Estimates for ideal, clean interfaces

crystal, theory, remark, work of separation [J/m²]
Co2Al9(101)/hexagonal GaN(0001)A, surrogate r2SCAN+rVV10, this method failed a lab check: work of separation, 3.5
Mg(0001)/MgAl2O4(001) (spinel structure), surrogate r2SCAN+rVV10, this method failed a lab check: a work of adhesion's change between two substrates, 0.4
CsHgF3(100)/KZnF3(100), surrogate r2SCAN+rVV10, -, 0.8
ZrH2(101)/PtGe(011), surrogate r2SCAN+rVV10, -, 2.3
PrMg2(110)/Bi2O2Te(103), surrogate r2SCAN+rVV10, this method failed a lab check: work of separation, 2.4
P63/mmc Sr(0001) on R-3m Bi4Se3(0001), surrogate r2SCAN+rVV10, -, 1.6
LaCu2(10-11)/MnSb(10-10), surrogate r2SCAN+rVV10, -, 1.8
Fm-3m Pb(100) on Pm-3n V3Si(100), surrogate r2SCAN+rVV10, -, 2.2
InGaO3(0001)/CdSnP2(101), surrogate r2SCAN+rVV10, -, 1
VRh3(110)/In2Si2O7(110), surrogate r2SCAN+rVV10, this method failed a lab check: work of separation, 2.1
Pnma MoGe2(001) on Fm-3m LiI(100), surrogate r2SCAN+rVV10, this method failed a lab check: work of separation, 0.5
Pd16S7(110)/HoNiSb(110), surrogate r2SCAN+rVV10, this method failed a lab check: work of separation, 2.8
WSi2(110)/TiIr3(110), surrogate r2SCAN+rVV10, -, 5.2
GaSb(100)/TmN(100), surrogate r2SCAN+rVV10, -, 0.8
P4/nmm BaHI(001) on Pm-3m K3OI(100), surrogate r2SCAN+rVV10, -, 0.2
Nb4O5(101)/Ta(110), surrogate r2SCAN+rVV10, -, 3.3